glassy B-Ba-O (cation ratio B:Ba = 78:22)
functional: ML-r2SCAN meta-GGA
remark: a learned potential made the glass
low-frequency dielectric constant: 7.06

glassy Ta-Sr-W-O (cation ratio Ta:Sr:W = 85:9:6)
functional: ML-r2SCAN meta-GGA
remark: a learned potential made the glass
low-frequency dielectric constant: 18.2

glassy Se-Si (4 at.% Si, balance Se)
functional: ML-r2SCAN meta-GGA
remark: a learned potential made the glass
low-frequency dielectric constant: 7.8

glassy P-La-Ge-O (cation ratio P:La:Ge = 85:9:6)
functional: ML-r2SCAN meta-GGA
remark: a learned potential made the glass
low-frequency dielectric constant: 6.04

amorphous Ni64B36 oxynitride with 64% N
functional: ML-r2SCAN meta-GGA
remark: a learned potential made the glass
low-frequency dielectric constant: 12.1

glassy zirconium lanthanum hafnium indium oxide (Zr0.42La0.27Hf0.19In0.12O1.805)
functional: ML-r2SCAN meta-GGA
remark: a learned potential made the glass
low-frequency dielectric constant: 22.5

glassy scandium tantalum aluminum oxide (Sc0.53Ta0.34Al0.13O1.84)
functional: ML-r2SCAN meta-GGA
remark: a learned potential made the glass
low-frequency dielectric constant: 18.8

glassy aluminum tin zinc oxide (Al0.44Sn0.41Zn0.15O1.63)
functional: ML-r2SCAN meta-GGA
remark: a learned potential made the glass
low-frequency dielectric constant: 12.1

amorphous Zn77Ca23 oxynitride with 18% N
functional: ML-r2SCAN meta-GGA
remark: a learned potential made the glass
low-frequency dielectric constant: 13.3

amorphous Zr51Na23P15Nb11 oxide
functional: ML-r2SCAN meta-GGA
remark: a learned potential made the glass
low-frequency dielectric constant: 15.4

glassy SiAlON (38.8 at.% Si, 3.4 at.% Al, 8.1 at.% O and 49.7 at.% N)
functional: ML-r2SCAN meta-GGA
remark: a learned potential made the glass
low-frequency dielectric constant: 8.2

glassy Ti-Zr-O (cation ratio Ti:Zr = 67:33)
functional: ML-r2SCAN meta-GGA
remark: a learned potential made the glass
low-frequency dielectric constant: 28.6